Task: estimate the ML-r2SCAN+rVV10 result for TiInSiZr4 in P-1.
Answer: predicted band-gap energy 0.00 eV

Q: What does ML-r2SCAN with HSE06 band edges give for V_S in ordered ZnTe0.8S0.2 in R3m (in the growth regime where the defect forms most readily) (remark: further charges may be stable)?
A: The E_form (EF at midgap) is 1.69 eV.

Q: What does ML-r²SCAN give for the Sn3W–a-ZrO2 interface (remark: a learned potential made the glass; this method failed a lab check)?
A: The effective work function (EWF) is 4.28 eV.

Task: estimate the ML-r2SCAN+rVV10 result for a-Se-As-Sb-Ge (34 at.% As, 14 at.% Sb and 11 at.% Ge, balance Se) (remark: a learned potential made the glass).
Answer: elastic modulus (E) 20.8 GPa

Task: estimate the ML-r²SCAN result for a Sr contact on H-terminated diamond(001).
Answer: interface energy E_int 0.46 J m⁻²

Task: estimate the ML-r²SCAN result for the BiNi–a-Al2O3 interface (remark: a learned potential made the glass).
Answer: unrelaxed W_sep 0.09 J m⁻²

Task: estimate the ML-PBE0 result for Mg4BeSi5F30 in P1 (remark: without LO-TO splitting).
Answer: maximum zone-center phonon frequency (no LO-TO splitting) 912 1/cm

Task: estimate the ML-r²SCAN result for Ba2Yb4GePtRh2 in R3.
Answer: formation energy per atom -0.68 eV/atom